Estimates, from a fitted model

Columns: ML-estimated elastic constant C12 [GPa]; ML-estimated nanoindentation hardness [HV]
CdF₃Na: 39.3, 118
TaLiTeO₆: 91, 747
Ba3F16V2: 35.4, 251
PtPdFe: 143, 249
Cu0.95Ni0.05: 123, 321
V₆Sm₂GeS₁₆: 36.2, 436
Si₀.₂₁Sn₀.₇₉: 34.8, 291
Y₀.₃₅₂Al₀.₈Co₆.₃₂W₀.₅₂₈: 135, 723
NiH2 (P42/mnm): 114, 462
Ag₀.₉₉Au₀.₀₁: 92, 112
Mg₀.₁₆Ta₀.₈₄PbO₃: 80, 553
Cs₃O₅Re: 18.8, 204
Co₃Ge: 141, 527